Estimated by a model fitted to DFT

Compound & Case & Theory & Remark & Result \\
\hline
monoclinic HfO2 & Sn_Hf-Cr_i complex & surrogate HSE06 & - & association energy for Sn_Hf(-2) + Cr_i(-1) → Sn_Hf–Cr_i(-3) 0.04 eV \\
4H-SiC & B-on-Si substitution with In occupying one Si site as its nearest neighbour & surrogate HSE06 & shallow levels aren't counted & transition level above valence band (0/-1) 0.61 eV \\